film of Pt(100) on CaSc2O4(001); ML-r²SCAN+rVV10 with HSE06 band edges (remark: this method failed a lab check); n-type SBH: 2.6 eV
Mn-Pt-Sn compound MnPtSn (F-43m); ML-r²SCAN; intrinsic resistivity at 300 K: 12 uOhm cm
NdZn(100)/InGa3N4(010) [wurtzite (11-20)] junction; ML-r²SCAN+rVV10 (remark: this method failed a lab check); work of separation: 2.7 J m-2
amorphous B59Si21Al20 oxynitride with 50% N; ML-r²SCAN+rVV10 (remark: a learned potential made the glass); formation energy relative to the pure elements: -1.8 eV/atom
CaIr (P63/mmc), (20-21) surface; ML-r²SCAN; vacuum work function: 3.0 eV
interface of In0.3125Ga0.6875As0.375Sb0.625 with GaAsSb (Sb content 75%), (001) orientation, at the in-plane lattice constant of In0.75Al0.25As; ML-HSE06 + SOC (remark: this method failed a lab check); conduction band offset (GaAs0.25Sb0.75 relative to In0.3125Ga0.6875As0.375Sb0.625): 0.2 eV
Ge(100) with a rhombohedral Ga2O3(01-12) overlayer; ML-r²SCAN+rVV10 with HSE06 band edges; valence band offset (Ga2O3 relative to Ge): -3.9 eV
Ra2Y6ScOsO24 (Fm-3m); ML-r²SCAN; formation energy per atom: -2.5 eV/atom
Ba-Au-In compound Ba2Au3In2 (Cmcm); ML-r²SCAN; formation energy per atom: -0.7 eV/atom
Ra-Mg compound RaMg4 (I4/mmm); ML-r²SCAN; estimated bandgap: 0.0 eV
C8H8N2O4S2 (P2_1/c); ML-r²SCAN+rVV10; m_h*: 6 m_e
InAs0.125P0.75Sb0.125/Al0.5Ga0.5As0.4375Sb0.5625 on InP(110); ML-HSE06 + SOC (remark: this method failed a lab check); conduction band offset (Al0.5Ga0.5As0.4375Sb0.5625 relative to InAs0.125P0.75Sb0.125): 0.7 eV
calcium gallium nitride (Ca3Ga2N4) (C2/c), point defect Mg(Ga); ML-r²SCAN with HSE06 band edges (remark: further charges may be stable); (0/−) charge transition level above the VBM: 0.3 eV
zirconium zinc nitride (Zr2ZnN) (Cmcm), neutral point defect V(Zn), Zn-rich; ML-r²SCAN; defect formation energy: 2.2 eV
Fr5Cs5RbTlF12 (C2); ML-HSE; estimated bandgap: 5.5 eV
titanium tantalum rhenium nitride (Ti2Ta3Re3N12) (P-62m), (11-21) surface; ML-r²SCAN; vacuum work function: 4.9 eV